Surrogate-model predictions

Crystal	Method	Remark	Result
film of hexagonal SrCuAs (0001) on orthorhombic RuGa2 (010)	surrogate r2SCAN+rVV10	-	work of separation (WoS) 1.34 J/m2
Fm-3m Cu(100) on Pnma SrCO3(101)	surrogate r2SCAN+rVV10	this method failed a lab check: work of separation	work of separation (WoS) 0.7 J/m2
Pd(111) on Y-ended YB2(0001) (aluminium diboride structure)	surrogate r2SCAN+rVV10	this method has passed no lab check, and failed one on pairs that react	interfacial cleavage energy 4.4 J/m2
Ce (111) bonded to V-terminated VB2 (0001)	surrogate r2SCAN+rVV10	this method has passed no lab check, and failed one on pairs that react	interfacial cleavage energy 3.35 J/m2